Estimates from a network trained on simulations for materials that may not exist.

* Pd₂Si/c-BN (110) interface: ML-r2SCAN with HSE06 band edges (remark: this method failed a lab check) electron barrier height 2.65 eV
* Li–Si–C–N glass (28 at.% Li, 30 at.% Si, 35 at.% C and 7 at.% N, density 2.914 g/cm³): ML-r2SCAN+rVV10 (remark: a learned potential made the glass) formation energy per atom -0.13 eV atom⁻¹
* yttrium indium nitride (YIn₂N₃) [Pnma, no. 62]: ML-r2SCAN meta-GGA predicted bandgap 0.84 eV
* Ba₃Mg₆Si₂O₁₃ [Pm, no. 6]: ML-PBE0 high-frequency relative permittivity 2.86
* Ni₂Si/GaN (101̄0) interface: ML-r2SCAN meta-GGA interface energy per unit area 1.81 J m-2
* lead bismuth oxide (PbBi₂O₄) [C2/m, no. 12], (110) surface: ML-r2SCAN+rVV10 γ_surf 0.30 J m-2
* barium gadolinium lutetium oxide (Ba₄Gd₂Lu₄O₁₃) [P1̄, no. 2]: ML-r2SCAN meta-GGA high-frequency relative permittivity 4.11
* BaSrScPaAs₄ [P2/m, no. 10]: ML-r2SCAN+rVV10 predicted bandgap 0.40 eV
* Li5Ni2Sc2RuO10 [C2]: ML-HSE06 hybrid DFT predicted bandgap 2.52 eV
* amorphous Ti41Sn21Te38: ML-r2SCAN+rVV10 (remark: a learned potential made the glass) formation energy per atom -0.30 eV atom⁻¹
* SnF₄ (001) [I4/mmm] on Cu (100) [Fm3̄m]: ML-r2SCAN+rVV10 (remark: this method failed a lab check) interfacial work of separation 0.74 J m-2
* cadmium titanium oxide (Cd₂Ti₃O₈) [C2/m, no. 12], Cd–Ti antisite pair, charge: 0: ML-r2SCAN meta-GGA site-exchange energy for two neighboring atoms 1.43 eV
* barium rhodium bismuth antimonide (Ba₂Rh₄BiSb₃) [P4/mmm, no. 123], (001) surface: ML-RPBE CO adsorption energy (RPBE) -0.72 eV
* Fr₂RbLiPb₆Cl₁₀F₆ [Cc, no. 9]: ML-r2SCAN+rVV10 effective hole mass 2.55 mₑ
* antimonene monolayer/Pt (111): ML-r2SCAN+rVV10 rigid work of separation 2.00 J m-2
* magnesium tantalum oxide (MgTa₂O₆) [C2/c, no. 15], vacancy on the O sublattice: ML-HSE06 hybrid DFT (remark: further charges may be stable) ε(+/0) − Ev 4.09 eV